Approximate values: calculated results with some random noise added.

According to approximate HSE06 hybrid DFT, the segregation energy (from the interior of In0.5Ga0.5P) for substitutional Mn on the Al, Ga or In site at the In0.5Al0.5P/In0.5Ga0.5P(001) heterointerface (1.55×10¹⁴ cm⁻²) equals -0.05 eV.
As for a substitutional Ge impurity (Al or In site) at the In0.5Al0.5As/InP(001) interface (1.43×10¹⁴ cm⁻²), the segregation energy (from the interior of In0.5Al0.5As) with approximate HSE06 hybrid DFT comes out at 0.03 eV.
For the segregation energy (from the interior of Si) for substitutional Se on Ge or Si sites at the Ge/Si(110) interface (1.59×10¹⁴ cm⁻²), the approximate r2SCAN meta-GGA value is about -0.12 eV.
Approximate r2SCAN meta-GGA | a substitutional Cd impurity (Ga or In site) at the In0.25Ga0.75N/GaN(0001) interface (2.85×10¹⁴ cm⁻²) (remark: a nearly equal site gives another shift) | segregation energy (from the interior of GaN) | about -0.2 eV
Evaluating the segregation energy (from the interior of Si) for substitutional As on Ge or Si sites at the Si0.5Ge0.5/Si(111) interface (1.95×10¹⁴ cm⁻²) (remark: the alloy is an ordered stand-in) with approximate HSE06 hybrid DFT gives about -0.01 eV.
Property: segregation energy (from the interior of GaN); system: a substitutional Be impurity (Al or Ga site) at the AlN/GaN(0001) interface (2.85×10¹⁴ cm⁻²); approximate HSE06 hybrid DFT value: about 0.0 eV.
